Estimates, from a fitted model

For each compound: ML-estimated T_m [kelvins]; ML-estimated atomic volume [Å³]; ML-estimated heat of formation [eV/atom]; ML-estimated polycrystalline bulk modulus [GPa]
In2Si, 558 23.9 0.04 52
As17Ru2, 1007 19.82 -0.16 86
LuTl, 1497 25.1 -0.42 63
Rb2GeAs2O6, 1001 16.64 -1.80 39.8
CeNi4, 1508 13.98 -0.34 142
Au13Sr, 1355 18.41 -0.12 138
Pr26Al9Ir8 (P4/mbm), 1174 26.8 -0.55 57
Sc2Zn2NiF12, 1290 12.87 -3.29 69
Hf2N2O, 2758 12.50 -2.47 213
Se4Cl2O3, 410 22.3 -0.49 15.4
CsBaF3, 1282 23.5 -3.64 36.6
Sc2MgGe2, 1824 19.48 -0.79 83
NaBi2, 697 31.0 -0.24 32.7
AgZn2AlS4, 1493 20.3 -0.98 75
orthorhombic dihafnium nitride (Hf2N) (Pbcn, #60), 2803 15.37 -1.39 191
RbMgNiS3, 1192 23.7 -1.10 29.3
ZrCr, 1784 17.40 -0.04 115
ZnGe3Bi2Te6Se, 796 29.2 -0.28 36.5
Er2CdGe3C, 1369 19.01 -0.50 91
Sc2Mo3, 1938 18.09 -0.09 146
HoSe0.994O0.006, 2424 22.8 -2.07 86
CdZr, 1432 21.5 -0.18 89
Rb3CeI6, 875 49.2 -1.72 11.2
HfRu2, 2343 16.01 -0.40 243